## amorphous Si80Al11Ca9 oxide
ML-r2SCAN with HSE06's shift results
remark: a learned potential made the glass; this method failed a lab check
predicted Tauc gap: 7.1 eV

## Rb8Ca2H3Cl9 (space group P21/m)
ML-HSE06 results
predicted E_gap: 5.1 eV

## triclinic C22H18N4O6 (space group P-1, #2)
ML-HSE06 results
predicted E_gap: 3.0 eV

## trigonal Bi2InO6 (space group P321, #150)
ML-r²SCAN results
predicted E_gap: 0.0 eV